Estimated by a model fitted to DFT

- orthorhombic Gd3NbO7(100)/cubic BaF2(110) junction: estimated r2SCAN+rVV10 work of separation 1.5 J/m²
- P63/mmc TaS2(0001) on I-42d AgAlSe2(110): estimated r2SCAN+rVV10 (remark: this method failed a lab check: work of separation) work of separation 0.3 J/m²